formula	space group	case	method	remark	(+/0) thermodynamic transition level above the valence band edge [eV]
hexagonal Ca2CuZn2P3	P63/mmc	Al replacing Zn	ML-HSE	further charges may be stable	0.84
trigonal DyLuO2S	P3m1	Lu-on-S antisite defect	ML-r²SCAN with HSE06 band edges	further charges may be stable; 4f levels left out	3.13
orthorhombic Zn2AlO2N	Cmc21	H interstitial	ML-r²SCAN with HSE06 band edges	further charges may be stable	3.27
Li2CuVS4	P-42m	interstitial Li	ML-r²SCAN with HSE06 band edges	further charges may be stable	1.61
cubic Cs4VSe4	P-43n	I replacing Se	ML-r²SCAN with HSE06 band edges	further charges may be stable	0.90
Mg2As2Se6	R-3	Sb on Se's site	ML-HSE	further charges may be stable	0.79
tetragonal ZnGeAs2	I-42d	As-on-Zn antisite defect	ML-HSE	further charges may be stable	0.92
tetragonal Cu3PSe4	I-42m	Mg replacing Cu	ML-r²SCAN with HSE06 band edges	further charges may be stable	0.92
cubic Y3Ga5O12	Ia-3d	Sn replacing Ga	ML-HSE	further charges may be stable	4.98
monoclinic LiP	P21/c	P vacancy	ML-HSE	further charges may be stable	1.06
ZrCoBi	F-43m	Bi vacancy	ML-HSE	further charges may be stable	0.72
Zn2SnSiP4	I-4	Cu on Sn's site	ML-DD-RSH-CAM	further charges may be stable	0.20
tetragonal TiO2	P42/mnm	Cl replacing O	ML-HSE	further charges may be stable	3.23
tetragonal ZnBeGe2N4	I-4	Al replacing Be	ML-HSE	further charges may be stable	3.81
VCdCoH4C4Cl2	Cc	Co vacancy	ML-DD-RSH-CAM	further charges may be stable	1.48
tetragonal P2O5	P41212	P vacancy	ML-r²SCAN with HSE06 band edges	further charges may be stable	1.78
ZnPtF6	R-3	S on F's site	ML-HSE	further charges may be stable	1.28
trigonal LaYTeO6	P-31c	Te-on-La antisite defect	ML-HSE	further charges may be stable	3.06
tetragonal ordered Hg0.5Mg0.5S	P-4m2	S-on-Mg antisite defect	ML-r²SCAN+rVV10 with HSE06 band edges	further charges may be stable	0.93
monoclinic Sr5Ga6O14	P21/c	La replacing Sr	ML-HSE	further charges may be stable	4.81
InSiTe3	C2/m	I on Te's site	ML-r²SCAN+rVV10 with HSE06 band edges	further charges may be stable	1.04
orthorhombic Sc3AlO6	Cmc21	Sc vacancy	ML-HSE	further charges may be stable	1.04
Y6Al2SiS14	P3	Si on S's site	ML-HSE	further charges may be stable	1.89
monoclinic Na2Li2ZnTeO6	C2	native Zn interstitial	ML-r²SCAN with HSE06 band edges	further charges may be stable	3.51
pyrochlore-type La2Zr2O7	-	Pr replacing La	ML-r²SCAN with HSE06 band edges	further charges may be stable; 4f levels left out	0.62
orthorhombic SnS	Pnma	Sb replacing Sn	ML-HSE	further charges may be stable	1.17
orthorhombic GeAs2	Pmc21	As vacancy	ML-DD-RSH-CAM	further charges may be stable	0.32
changchengite (BiIrS)	-	N replacing S	ML-HSE	further charges may be stable	0.42
trigonal BaGeTeO6	P312	F replacing O	ML-r²SCAN with HSE06 band edges	further charges may be stable	3.76
NaCl-type KH	-	Lu replacing K	ML-HSE	further charges may be stable	3.76
Ca3VN3	Cmcm	Si on N's site	ML-r²SCAN with HSE06 band edges	further charges may be stable	0.33
cubic ordered Mg0.75Zn0.25S	P-43m	As replacing S	ML-r²SCAN with HSE06 band edges	further charges may be stable	1.14